Values estimated by a neural network for real and hypothetical materials (not calculations):

When O-terminated diamond (110) with a ZrNi overlayer is calculated with ML-r²SCAN with HSE06 band edges (remark: this method failed a lab check), the n-type Schottky barrier is 3.41 eV.